Surrogate-model predictions

Calculations on the Cu_i-Na_i pair in cubic Y2O3 (space group Ia-3) with estimated HSE06 (remark: shallow levels aren't counted) yield a transition level for +3/+2 relative to the VBM of 1.79 eV.

With ML-predicted HSE06, we obtain for the W_Hf substitutional defect next to one Fe atom in place of a host Hf atom in polar orthorhombic HfO2 (remark: shallow levels aren't counted) a E(-5/-6) − E_VBM of 5.66 eV.

With ML-HSE06, we obtain for K on Be's site next to W on Be's site in wurtzite BeO (space group P63mc) (remark: shallow levels aren't counted) a (-3/-4) level measured from the valence band maximum of 9.5 eV.

With surrogate HSE06, we obtain for the vanadium interstitial complexed with the N interstitial in alpha-Al2O3 (space group No. 167) (remark: shallow levels aren't counted) a (5+/4+) defect level above the top of the valence band of 0.33 eV.

Calculations on a complex of the Li_i defect and Se occupying one P site at nearest-neighbour separation in 3C-GaP with ML-estimated HSE06 (remark: shallow levels aren't counted) yield an energy of the +2/0 transition above the valence band top of 2.1 eV.

Calculations on a complex of one Mn atom in place of a host Si atom and an empty C lattice site at nearest-neighbour separation in 3C-SiC (space group F-43m) with estimated HSE06 (remark: shallow levels aren't counted) yield a transition level above valence band (+1/0) of 1.42 eV.

With surrogate HSE06, we obtain for the W_Al-Ni_i pair in wurtzite AlN (remark: shallow levels aren't counted) a E(0/-1) − E_VBM of 4.7 eV.

With estimated HSE06, we obtain for an extra Si atom between lattice sites in the first coordination shell of Sr on the Si sublattice in orthorhombic Si2N2O (remark: shallow levels aren't counted) a ε(-2/-4) − E_V of 6.29 eV.

Calculations on a complex of the N interstitial and a single H interstitial at nearest-neighbour separation in fluorite CaF2 with ML-HSE06 (remark: shallow levels aren't counted) yield a E(0/-2) − E_VBM of 7.25 eV.

With ML-estimated HSE06, we obtain for S replacing an O atom beside Al at a Si site in zircon-type HfSiO4 (remark: shallow levels aren't counted) a transition level above valence band (+3/+1) of 1.46 eV.

With estimated HSE06, we obtain for a nearest-neighbor pair of a Li_i interstitial and an extra, interstitial Fe atom in zinc-blende GaAs (remark: shallow levels aren't counted) a location of ε(+2/+1) above the valence band edge of 0.42 eV.

Calculations on an extra N atom between lattice sites paired with one F atom in place of a host O atom at nearest-neighbour distance in cubic Sc2O3 (space group Ia-3) with ML-HSE06 (remark: shallow levels aren't counted) yield a +2/0 level relative to the VBM of 2.21 eV.